Estimates, from a fitted model

Table. ML-estimated elastic constant C33 [GPa].
ZnN2 188
TbRhGe5 181
tetragonal RhPO4 (I4_1md) 146
Be2PbO4 290
Tl0.92InSe2Ni0.08 72
RbCsTeO4 47.3
Ta3GaO9 371
GdTaCo2As2O12 191
Hf0.8Ce0.2O2 297
HoRh2B2C 321
MgBa3O4 136
hexagonal KNaSeO4 (P6_3) 63
In1.3Ga0.7Se3 63
Al0.41In0.05Ga0.54C0.2N0.8 329
Si5O(AsO4)6 187
CsCoHgI5 17.6
Ba3In3Pd 60